Surrogate-model predictions

When the Va_N–Coᵢ center in w-AlN is calculated with ML-predicted HSE06 hybrid DFT, the Eb for neutral defects (positive if bound) is 2.62 eV.
When the Niᵢ–Niᵢ center in 2H-MoS₂ is calculated with ML-predicted HSE06 hybrid DFT, the Eb for (Niᵢ–Niᵢ)⁺² from Niᵢ⁺¹ + Niᵢ⁺¹ (positive if bound) is -0.38 eV.
When the K_Sc–W_Sc center in bixbyite Sc₂O₃ is calculated with ML-HSE06 hybrid DFT, the Eb for neutral defects (positive if bound) is 6.26 eV.
We ran ML-predicted HSE06 hybrid DFT on Cl on O's site next to Cl on O's site in Cu2O [Pn-3m] and found that its Eb for (Cl_O–Cl_O)⁰ from Cl_O⁻¹ + Cl_O⁺¹ (positive if bound) is 0.42 eV.
We ran estimated HSE06 hybrid DFT on the Mn_Zn–Si_S center in zinc-blende ZnS and found that its Eb for (Mn_Zn–Si_S)⁺² from Mn_Zn⁺¹ + Si_S⁺¹ (positive if bound) is 0.77 eV.
We ran ML-predicted HSE06 hybrid DFT on B on Si's site next to In on C's site in 4H-SiC [P63mc] (remark: shallow levels aren't counted) and found that its transition level ε(+1/0) measured from the VBM is 0.92 eV.
We ran ML-HSE06 hybrid DFT on Li on Si's site next to a vacancy of Si in beta-Si3N4 [P63/m] and found that its Eb for (Li_Si–Va_Si)⁰ from Li_Si⁰ + Va_Si⁰ (positive if bound) is 2.22 eV.
When N migration by the vacancy mechanism in HfO2 [P21/c] (monoclinic, on O's site, paired with a vacancy of O, charge +3) is calculated with surrogate HSE06 hybrid DFT, the migration barrier is 2.01 eV.
When interstitial O next to interstitial O in diamond-cubic Ge [Fd-3m] is calculated with ML-estimated HSE06 hybrid DFT, the Eb for (Oᵢ–Oᵢ)⁰ from Oᵢ⁰ + Oᵢ⁰ (positive if bound) is 0.6 eV.
We ran ML-predicted HSE06 hybrid DFT on the Y_Zr–Fᵢ center in ordered Hf₀.₅Zr₀.₅O₂ [Pc] (atomically ordered alloy) and found that its Eb for (Y_Zr–Fᵢ)⁻² from Y_Zr⁻¹ + Fᵢ⁻¹ (positive if bound) is 0.23 eV.
We ran ML-predicted HSE06 hybrid DFT on Bi on Ge's site next to interstitial C in zinc-blende SiGe [F-43m] (an ordered alloy) and found that its Eb for neutral defects (positive if bound) is 0.87 eV.
We ran estimated HSE06 hybrid DFT on the Ag_Ga–Cᵢ center in beta-Ga₂O₃ [C2/m] and found that its Eb for neutral defects (positive if bound) is 4.77 eV.
We ran estimated r2SCAN meta-GGA on diffusion of interstitial manganese in ZrO₂ [P4₂/nmc] (tetragonal, q=+4) and found that its migration barrier is 2.35 eV.
When the B_In–Cu_In center in zinc-blende InP [F4̄3m] is calculated with ML-HSE06 hybrid DFT, the Eb for n-type limit, EF = Ec (positive if bound) is -0.03 eV.
We ran estimated r2SCAN meta-GGA on F migration by the vacancy mechanism in CdTe [F-43m] (zinc-blende, on Te's site, paired with a vacancy of Te, charge +1) and found that its migration barrier is 1.64 eV.
When the Mo_Ga–P_N center in wurtzite GaN is calculated with estimated HSE06 hybrid DFT, the Eb for (Mo_Ga–P_N)⁰ from Mo_Ga⁰ + P_N⁰ (positive if bound) is 0.45 eV.
We ran ML-r2SCAN meta-GGA on indium-vacancy-assisted migration of indium-site sodium in In₂O₃ [Ia3̄] (bixbyite, q=-5) and found that its migration barrier is 1.93 eV.
We ran estimated HSE06 hybrid DFT on Mg on B's site next to interstitial Na in BN [F-43m] (remark: shallow levels aren't counted) and found that its transition level ε(+1/0) measured down from the CBM is 5.6 eV.
When the Mn_Si–Fᵢ center in sinoite (Si₂N₂O) is calculated with ML-estimated HSE06 hybrid DFT (remark: shallow levels aren't counted), the transition level ε(0/−1) measured from the VBM is 1.98 eV.
When the Ge_Mg–Va_O center in periclase (MgO) is calculated with ML-predicted HSE06 hybrid DFT (remark: shallow levels aren't counted), the transition level ε(+4/+3) measured from the VBM is 1.57 eV.
When diffusion of interstitial copper in BeO [P6₃mc] (wurtzite, q=-1) is calculated with estimated HSE06 hybrid DFT, the migration barrier is 0.71 eV.
We ran surrogate HSE06 hybrid DFT on the Kᵢ–Nᵢ center in sapphire (Al₂O₃) (remark: shallow levels aren't counted) and found that its transition level ε(0/−2) measured down from the CBM is 0.2 eV.
We ran estimated HSE06 hybrid DFT on the Mn_Ti–Coᵢ center in rutile TiO₂ [P4₂/mnm] and found that its Eb for EF = Ev + Eg/2 (positive if bound) is 0.36 eV.
We ran surrogate HSE06 hybrid DFT on the Mo_Si–Pd_Si center in diamond cubic Si [Fd3̄m] and found that its Eb for (Mo_Si–Pd_Si)⁰ from Mo_Si⁰ + Pd_Si⁰ (positive if bound) is 1.28 eV.